Estimates for ideal, clean interfaces

According to ML-estimated r²SCAN+rVV10, a film of TiSi2(001) [Fddd] on tetragonal LaCuOSe(101) (remark: this method failed a lab check: work of separation) has a work of separation of 1.48 J/m².